Surrogate-model predictions (not calculations).

ML-hybrid DFT (HSE06) run on Ca2SiO4 (space group P21/c), (011) surface, from the bulk band edges finished: ionization energy = 6.8 eV
ML-DFT (r2SCAN) run on apatite-type Ba5(VO4)3F, (0001) slab, from the bulk band edges finished: ionization energy = 5.7 eV
ML-DFT (r2SCAN) run on SbTe2IO12 (space group P-1), (011) surface, from the bulk band edges finished: ionization energy = 8.5 eV
ML-hybrid DFT (HSE06) run on C6H6CdN10O2Se (space group P-1), (101) slab, from the bulk band edges finished: ionization energy = 6.7 eV
ML-r2SCAN+rVV10 run on FeIn2Se3S (space group R-3m), (10-14) surface, from the bulk band edges finished: ionization energy = 5.2 eV
ML-r2SCAN+rVV10 run on H20C10SN7 (space group P-1), (01-1) slab, from the bulk band edges finished: ionization energy = 5.1 eV
ML-hybrid DFT (HSE06) run on Nb4SiSe8 (space group R3m), (10-11) slab, from the bulk band edges finished: ionization energy = 5.3 eV
ML-DFT (r2SCAN) run on ZrOS (space group P2_13), (210) slab, from the bulk band edges finished: ionization energy = 6.7 eV
ML-r2SCAN+rVV10 run on Tl5S2Cl (space group I4/mcm), (112) slab, from the bulk band edges finished: ionization energy = 4.0 eV
ML-DFT (r2SCAN) run on SnTa2O6 (space group P4), (110) slab, from the bulk band edges finished: ionization energy = 6.1 eV
ML-DFT (r2SCAN) run on CuIn2PS2 (space group I-4m2), (310) slab, from the bulk band edges finished: ionization energy = 4.9 eV
ML-r2SCAN+U run on MgMoS4 (space group P2/c), (010) surface, from the bulk band edges finished: ionization energy = 6.0 eV
ML-DFT (r2SCAN) run on HoLiS2 (space group Pnma), (101) slab, from the bulk band edges (remark: 4f levels left out) finished: ionization energy = 5.7 eV
ML-hybrid DFT (HSE06) run on Lu2Si2O7 (space group P4_12_12), (100) slab, from the bulk band edges finished: ionization energy = 9.2 eV
ML-hybrid DFT (HSE06) run on KTl2Sc3F12 (space group R-3m), (0001) slab, from the bulk band edges finished: ionization energy = 7.3 eV
ML-hybrid DFT (HSE06) run on Ca2Cu(AsO4)2 (space group C2/m), (31-2) surface, from the bulk band edges finished: ionization energy = 8.3 eV
ML-hybrid DFT (HSE06) run on K5AuP2 (space group P6_3/mmc), (0001) slab, from the bulk band edges finished: ionization energy = 2.0 eV
ML-hybrid DFT (HSE06) run on Tl3IF2 (space group P2_1/m), (201) slab, from the bulk band edges finished: ionization energy = 5.7 eV
ML-hybrid DFT (HSE06) run on Y2SiO4(CO3) (space group P-1), (010) surface, from the bulk band edges finished: ionization energy = 8.3 eV
ML-DFT (r2SCAN) run on KPb2IO6 (space group P21/c), (010) surface, from the bulk band edges finished: ionization energy = 5.9 eV
ML-hybrid DFT (HSE06) run on Mg2Hg2Te3Se (space group Cm), (010) surface, from the bulk band edges finished: ionization energy = 5.8 eV
ML-DFT (r2SCAN) run on Os3As2S4 (space group P2_1), (10-1) slab, from the bulk band edges finished: ionization energy = 5.2 eV
ML-DFT (r2SCAN) run on BaSr3Mo4O16 (space group P2_1), (110) slab, from the bulk band edges finished: ionization energy = 7.0 eV
ML-hybrid DFT (HSE06) run on DyTa7O19 (space group P-6c2), (11-22) slab, from the bulk band edges (remark: 4f levels left out) finished: ionization energy = 8.6 eV
ML-r2SCAN+U run on MnFe(BO3)2 (space group P-1), (001) slab, from the bulk band edges finished: ionization energy = 6.8 eV
ML-hybrid DFT (HSE06) run on Sr3Bi2TeO9 (space group P-3c1), (0001) surface, from the bulk band edges finished: ionization energy = 4.7 eV
ML-hybrid DFT (HSE06) run on CdSc2Se4 (space group Fd-3m), (110) slab, from the bulk band edges finished: ionization energy = 6.0 eV
ML-DFT (r2SCAN) run on Zr3N4 (space group R-3m), (10-14) surface, from the bulk band edges finished: ionization energy = 4.1 eV
ML-hybrid DFT (HSE06) run on Ba5TeS4 (space group P6_3/mmc), (10-10) slab, from the bulk band edges finished: ionization energy = 4.3 eV
ML-DFT (r2SCAN) run on SrCaHgAsP (space group P-1), (010) surface, from the bulk band edges finished: ionization energy = 3.4 eV
ML-hybrid DFT (HSE06) run on Li2CaP2O7 (space group Cc), (22-1) slab, from the bulk band edges finished: ionization energy = 8.4 eV
ML-r2SCAN+rVV10 run on MgTe (space group P4/nmm), (001) slab, from the bulk band edges finished: ionization energy = 5.8 eV